Predictions of a model fitted to DFT.

Crystal, Functional, Remark, Result
"junction between CaSnO₃ and YScO₃, (001) orientation, at the in-plane lattice constant of Y₀.₅Bi₀.₅LuO₃", an ML model of a dielectric-dependent hybrid + spin-orbit coupling, this method failed a lab check, valence band lineup (CaSnO₃ measured from YScO₃) -0.8 eV
"junction between LaScO₃ and La₀.₅Bi₀.₅LuO₃, (001) orientation, at the in-plane lattice constant of KNbO₃", an ML model of a dielectric-dependent hybrid + spin-orbit coupling, this method failed a lab check, valence band lineup (LaScO₃ measured from La₀.₅Bi₀.₅LuO₃) -1.0 eV
LaGa0.5Lu0.5O3/KTaO3 on GdScO3(001), an ML model of a dielectric-dependent hybrid + spin-orbit coupling, this method failed a lab check, valence band lineup (LaGa₀.₅Lu₀.₅O₃ measured from KTaO₃) 0.4 eV
"junction between La₀.₅Bi₀.₅Ga₀.₇₅Sc₀.₂₅O₃ and Sr₀.₅Pb₀.₅ZrO₃, (001) orientation, at the in-plane lattice constant of LaScO₃", an ML model of a dielectric-dependent hybrid + spin-orbit coupling, this method failed a lab check, valence band lineup (La₀.₅Bi₀.₅Ga₀.₇₅Sc₀.₂₅O₃ measured from Sr₀.₅Pb₀.₅ZrO₃) -0.3 eV